crystal, symmetry, method, hyperbolic spectral bandwidth Δ(ħω) [eV]
Cr1 Ga8 Zn2, "Cmmm, #65", ML-DFT (r2SCAN), 0.000
Cu1 Ir2 V1, "P4/mmm, #123", ML-DFT (r2SCAN), 0.000
Ca3 Mo4 Nb8 Zn3, "P4/mmm, #123", ML-DFT (r2SCAN), 0.000
ordered Pa3In4Te1.5S0.5Rh, "Cm, #8", ML-DFT (r2SCAN), 0.000
Cu4 Pt5 Rh4, "I4/m, #87", ML-DFT (r2SCAN), 0.000
Co3 Ni3 Ti2, "P-6m2, #187", ML-DFT (r2SCAN), 0.000
Cd3 Sb2 Y1, "Immm, #71", ML-r²SCAN+rVV10, 0.000
Co4 Ge7 I2 La1, "Imma, #74", ML-DFT (r2SCAN), 0.000